Please note that all values here are machine-learned estimates of the indicated method's results, not actual calculations or measurements. Some random noise has been added.

The short answer is that the ML-estimated HSE06 association energy (energy released on pairing, with all species neutral) for an interstitial Li atom next to substitutional Al on the Sn site in rutile SnO2 is 3.1 eV.
Our ML-estimated HSE06 estimate of the association energy (energy released on pairing, with all species neutral) for the nearest-neighbour configuration of Hf substituting for Ca and an empty Ca lattice site in CaF2 is 7.06 eV.
What does ML-estimated HSE06 give for the binding energy of MoS2 (P63/mmc) containing one Cl atom in an interstitial position and the Ge_Mo substitutional defect as nearest neighbours (remark: all defects neutral)? about 0.20 eV.
With ML-estimated HSE06, the binding energy for the Ag interstitial and substitutional Cd on the Zn site side by side in ZnS (F-43m) (remark: all defects neutral) is 0.95 eV.
Density functional theory with ML-estimated HSE06 puts the binding energy (separated minus paired, all defects neutral) for the nearest-neighbour configuration of Si occupying one Ga site and substitutional Se on the N site in wurtzite GaN at 0.4 eV.
With the ML-estimated HSE06 functional, the binding energy (cost of moving the two defects far apart, all species neutral) for Au at a site normally held by Sn with interstitial Al as its nearest neighbour in SnO2 (P42/mnm) works out to 3.29 eV.
Note on the nearest-neighbour configuration of the Ca_Mo substitutional defect and B on the Mo sublattice in bulk 2H-MoS2 (remark: all defects neutral): defect-defect binding energy with ML-estimated HSE06 is 1.20 eV.
The ML-estimated HSE06 result for the pair binding energy of one Y atom in place of a host In atom adjacent to Cu on the In sublattice in bixbyite In2O3 (remark: all defects neutral) is about -0.3 eV.
Density functional theory with ML-estimated HSE06 puts the binding energy (drop in energy from two distant neutral defects to one neutral pair) for one Si atom in place of a host N atom in the first coordination shell of the Mn_i defect in AlN at 5.28 eV.
For an adsorbed Pd atom as a nearest neighbour of H substituting for S in monolayer MoS2 (remark: all defects neutral), the defect-pair binding energy expected from ML-estimated HSE06 is 2.2 eV.
The ML-estimated HSE06 prediction for the defect binding energy (pair and separate parts all uncharged, positive means bound) of the nearest-neighbour pair of Sc at a site normally held by Zn and interstitial Mn in InGaZnO4 is 0.2 eV.
Estimated pair binding energy (energy of the isolated neutral defects minus that of the neutral pair) for bulk 2H-WS2 containing an empty W lattice site and substitutional Ti on the W site as nearest neighbours (ML-estimated HSE06): 0.36 eV.
For a system consisting of the Sr_Al substitutional defect with the V_Al defect as its nearest neighbour in θ-Al2O3, the ML-estimated HSE06 pair binding energy (energy of the isolated neutral defects minus that of the neutral pair) is 2.3 eV.
The ML-estimated HSE06 prediction for the pair binding energy (neutral charge states, negative if unbound) of the first-neighbour pair formed by substitutional P on the Se site and a single Co atom replacing Zn in zinc-blende ZnSe is 2.5 eV.
Density functional theory with ML-estimated HSE06 puts the binding energy (energy released when two neutral defects form a neutral pair) for the 1NN complex of Sb at a site normally held by As with the Ru-on-B substitution in BAs at about -0.2 eV.
Modelling fluorite CeO2 containing N substituting for O and the W interstitial as nearest neighbours with ML-estimated HSE06, one finds that the binding energy (drop in energy from two distant neutral defects to one neutral pair) is about 2.7 eV.
